Estimates for ideal, clean interfaces

| crystal | theory | remark | ideal work of separation [J/m²] |
|---|---|---|---|
| film of cubic PdCu$_3$(110) on body-centered tetragonal In(110) | ML-predicted r2SCAN+rVV10 | - | 2.7 |
| film of fcc Rh(111) on cubic LaRu$_2$(110) | ML-predicted r2SCAN+rVV10 | - | 4.2 |
| film of hexagonal Hf$_2$S(10$\bar{1}$0) on cubic ZnS(111)A | ML-predicted r2SCAN+rVV10 | this method failed a lab check: work of separation | 1.6 |
| film of cubic BaNbO$_3$(111) on α-Pa(101) | ML-predicted r2SCAN+rVV10 | - | 3.13 |
| film of monoclinic HfZrO$_4$(10$\bar{2}$) [ferroelectric hafnia (210)] on rhombohedral CaPtF$_6$(01$\bar{1}$2) | ML-predicted r2SCAN+rVV10 | - | 1.01 |
| Pm-3m LiTl(100) on Pm-3m AuZn(110) | ML-predicted r2SCAN+rVV10 | - | 1.75 |
| film of MAX-phase Ti$_2$GaN(0001) on cubic LaRh$_2$(110) | ML-predicted r2SCAN+rVV10 | - | 4.26 |
| I41/amd Sn(100) on P21/c Pt5Se4(001) | ML-predicted r2SCAN+rVV10 | - | 1.22 |
| Pnnm PtGe2(110) on P-3m1 MgI2(0001) | ML-predicted r2SCAN+rVV10 | this method failed a lab check: work of separation | 0.2 |
| film of tetragonal LuPO$_4$(110) on zircon-type HfSiO$_4$(110) | ML-predicted r2SCAN+rVV10 | - | 1.43 |
| film of hexagonal La$_{10}$Si$_8$O$_3$(10$\bar{1}$0) on orthorhombic Pd$_7$Se$_4$(010) | ML-predicted r2SCAN+rVV10 | - | 3.06 |
| film of cubic RuAl(100) on orthorhombic Ru$_4$Si$_3$(001) | ML-predicted r2SCAN+rVV10 | - | 4.88 |